Crystal, Symmetry, Functional, Plasmonic FOM (−Re ε/Im ε) at 633 nm
Au1 In1 La1 Y6, P42/m, ML-DFT (r2SCAN), 0.2
Ga1 In2 Ir1 La2, P4mm, ML-DFT (r2SCAN), 0.1
N5 Ti4 Y1, Pm, ML-DFT (r2SCAN), 1.0
Au5 In1 Sc1, I-4m2, ML-DFT (r2SCAN), 0.2
Sn2 Sr1 Zn2, I4/mmm, ML-DFT (r2SCAN), 0.1
Au2 Zn3 Zr1, P6/mmm, ML-DFT (r2SCAN), 0.2
Mg3ZnAgRh3, P4/mmm, ML-DFT (r2SCAN), 0.3
Co9 Sc2 Ta1, R-3m, ML-DFT (r2SCAN), 0.2